Crystal & Symmetry & Method & Remark & Result \\
\hline
Mg1 O24 P4 V6 & No. 6 & ML-r²SCAN+U & - & Debye temperature 595 K \\
Ni3 O13 P1 Pr1 Sr5 & No. 111 & ML-DFT-r2SCAN & 4f moments left out & mean field temperature 455 K \\
Y$_{5}$Ge$_{3}$ contact on zinc oxide (0001) & - & ML-r²SCAN with HSE06 band edges & this method failed a lab check & hole barrier 3.00 eV \\
Bi1 Co1 O5 P1 & No. 14 & ML-r²SCAN+U and HSE06 & - & total infrared intensity 6438 km/mol \\